# Surrogate-model predictions for possibly hypothetical materials (not simulated directly)

| formula | symmetry | case | method | remark | result |
|---|---|---|---|---|---|
| Fm-3m CaO(100) on Pm-3m BaSnO3(100), fit 3 | - | - | ML-r2SCAN+rVV10 with HSE06 band edges | - | ΔE_v (CaO relative to BaSnO3) 0.47 eV |
| monolayer MoTe2 contacted by Ti2CCl2 | - | - | ML-r2SCAN+rVV10 with HSE06 band edges | this method failed a lab check | E_c − E_F at the interface 0.96 eV |
| Mo2C on diamond(110) | - | - | ML-r2SCAN with HSE06 band edges | this method failed a lab check | E_c − E_F at the interface 4.24 eV |
| CuBi2TlTe4 | P2/m, monoclinic | - | ML-r2SCAN+rVV10 | - | estimated E_g 0.00 eV |
| CsCr5S8 | C2/m | (112) surface | ML-r2SCAN meta-GGA | - | surface energy γ 0.70 J/m² |
| Pt2Al3Si | R3m | - | ML-r2SCAN meta-GGA | - | bare plasma frequency ω_pl 6.80 eV |
| TmBi2S2BrO2 | P21/c, monoclinic | - | ML-r2SCAN meta-GGA | - | shear elastic modulus 28.6 GPa |
| SmHfHgPb | F-43m, cubic | neutral vacancy on the Sm sublattice (V_Sm), Sm-rich regime | ML-r2SCAN meta-GGA | - | energy of formation 1.28 eV |
| Ca2S(0001) surface | R-3m, rhombohedral | - | ML-r2SCAN meta-GGA | - | workfunction 3.57 eV |
| Li4ZnN2(011) surface | Immm, orthorhombic | - | ML-r2SCAN+rVV10 | - | ionization potential 2.86 eV |
| NiAs(10-10) (P63/mmc)/InGaN2(010) (Pmc21) [wurtzite (10-10)] junction | - | - | ML-r2SCAN+rVV10 | this method failed a lab check | work of separation (WoS) 1.75 J/m² |
| H17C8N8 | I-4m2, tetragonal | - | ML-evGW0 | - | estimated E_g 7.08 eV |
| YBS3(10-1) surface | P21/c, monoclinic | - | ML-r2SCAN+rVV10 | - | surface energy γ 0.54 J/m² |
| Ca2BiAs | Cm, monoclinic | - | ML-HSE06 hybrid DFT | - | estimated E_g 0.00 eV |
| Li3Mg2PaSe6 | C2/m, monoclinic | Li antisite on the Se site (Li_Se), under the most favorable growth conditions for the defect | ML-r2SCAN with HSE06 band edges | further charges may be stable | formation energy for E_F in the middle of the band gap 1.18 eV |
| amorphous As43Ge7Se50 | - | - | ML-HSE06 hybrid DFT | a learned potential made the glass | estimated bandgap energy with band tails omitted 2.12 eV |